# Approximate values from a learned model for possibly hypothetical materials

compound  space group  functional  result
Sc4Mn11Nb6Tc  Fm-3m  ML-r2SCAN  G-modulus 63 GPa
melt-quenched amorphous Al<sub>22</sub>As<sub>12</sub>Se<sub>66</sub>  -  an ML model of a learned potential  mass density 3.9 g/cc